Machine-learning estimates, not calculations

| Crystal | Space group | System | Functional | Result |
|---|---|---|---|---|
| wurtzite BeO | P63mc | nearest-neighbor pair of a N atom at an interstitial site and Zn on the Be site | ML-HSE06 | charge-neutral pair binding energy 0.36 eV |
| rutile TiO₂ | - | pair made of Ca replacing Ti and vanadium in an interstitial position | ML-DFT-HSE06 | binding energy Eb (Ca_{Ti} (q = -2) + vanadiumᵢ (q = +3) -> (Ca_{Ti}-vanadiumᵢ) (q = +1), positive = bound) 0.56 eV |
| monoclinic ZrO2 | - | Cu_Zr-Sc_Zr pair | ML-estimated HSE06 | binding energy (positive if they attract) (Cu_Zr(-2) + Sc_Zr(-1) → Cu_Zr–Sc_Zr(-3)) -0.14 eV |
| cubic Y2O3 | Ia-3 | extra, interstitial copper atom beside substitutional arsenic on the yttrium sublattice | ML-estimated HSE06 | fixed-charge binding energy (q = -1) 1.82 eV |
| hexagonal La2O3 | P-3m1 | complex of a substitutional Sr impurity at the La site and vanadium at an interstitial site | surrogate HSE06 hybrid DFT | E_b (neutral pair from neutral constituents, isolated defects minus complex) 3.97 eV |
| alpha-SnO | P4/nmm | Mo-on-Sn substitution in the first coordination shell of Cd occupying one Sn site | surrogate HSE06 | neutral binding energy 1.19 eV |
| CuAu-I ordered InGaAs2 | - | one La atom in place of a host In atom adjacent to Zn at a site normally held by Ga, an ordered alloy | surrogate HSE06 | E_B (neutral) 0.06 eV |
| 4H-SiC | - | interstitial N atom next to Co at a site normally held by C | surrogate HSE06 | binding energy (positive if they attract) (Co_C(-1) + N_i(-1) → Co_C–N_i(-2)) 0.29 eV |